Output of a DFT surrogate for known or invented materials (not calculations).

Rb$_2$Zn$_4$O$_7$ [P$\bar{1}$], (001) slab, from the bulk band edges by ML-r2SCAN -> ionization potential 3.60 eV